# ML estimates for known or invented materials (not first-principles results)

Na8EuGe6 [P21/m]
functional: ML-HSE06
predicted electronic band gap: 0.0 eV

tetragonal Sr2AsBr [I-42d, No. 122]
functional: ML-HSE06
predicted electronic band gap: 2.1 eV

Ra2TeF6 [Pm]
functional: ML-HSE06
predicted electronic band gap: 3.4 eV

monoclinic Ba6Au2O [P2_1/c, No. 14]
functional: ML-HSE06
predicted electronic band gap: 0.0 eV

Rb4Ge4O6SeS3 [R3m]
functional: ML-HSE06
predicted electronic band gap: 3.8 eV

rhombohedral Ba2PuSnO6 [R-3, No. 148]
functional: ML-HSE06
predicted electronic band gap: 3.1 eV

tetragonal Ni7GaP2 [I4/mmm, No. 139]
functional: ML-HSE06
predicted electronic band gap: 0.0 eV

monoclinic GeSn2O6 [C2/c, No. 15]
functional: an ML model of an optimally tuned hybrid with spin-orbit coupling
predicted electronic band gap: 4.7 eV

hexagonal SrNi3Ge2 [P6_3/mmc, No. 194]
functional: ML-HSE06
predicted electronic band gap: 0.0 eV

cubic Hf8As16Se5S35 [Pm-3, No. 200]
functional: ML-GW (G0W0@r2SCAN)
predicted electronic band gap: 1.9 eV

K3SbS3 [P213]
functional: an ML model of an optimally tuned hybrid with spin-orbit coupling
predicted electronic band gap: 4.5 eV

rhombohedral Ca2SnGeTe4 [R-3m, No. 166]
functional: ML-HSE06
predicted electronic band gap: 1.5 eV

orthorhombic La2HoTh2SbO2NH [Pmm2, No. 25]
functional: ML-HSE06
remark: 4f levels left out
predicted electronic band gap: 0.0 eV

Cs2VPoSe2 [C2/m]
functional: ML-DD-r2SCANH with spin-orbit coupling
predicted electronic band gap: 2.2 eV

hexagonal Cs15InPb7Cl44 [P6_3mc, No. 186]
functional: ML-HSE06
predicted electronic band gap: 1.5 eV

K2SrCl2Br2 [I4/mmm]
functional: ML-HSE06
predicted electronic band gap: 5.8 eV